Surrogate-model predictions

- Cmce Ga(111) on P4/mmm Sr2Nb5O9(001): surrogate r2SCAN+rVV10 work of separation 1.08 J/m²
- B$_{27}$-TiB(001)/rhombohedral Y$_2$C(0001) interface: surrogate r2SCAN+rVV10 work of separation 2.97 J/m²
- rock-salt KH(100)/tetragonal AlGaAs$_2$(100) [zincblende (110)] interface: surrogate r2SCAN+rVV10 work of separation 0.44 J/m²
- thortveitite-type Lu$_2$Si$_2$O$_7$(110)/orthorhombic MoO$_3$(100) interface: surrogate r2SCAN+rVV10 work of separation 0.45 J/m²